Output of a DFT surrogate for known or invented materials

With an ML model of a dielectric-dependent hybrid + spin-orbit coupling, we obtain for the Sr0.5Pb0.5SnO3/Ca0.5Pb0.5ZrO3 heterojunction, coherently strained to (001)-oriented SrTiO3 (remark: this method failed a lab check) a conduction band offset Ec(second layer) − Ec(first layer) of 1.4 eV.

Calculations on the Ba3CdTa2O9 (01-13) surface (space group P-3m1) with ML-DFT-r2SCAN yield an E_surf of 1.1 J/m2.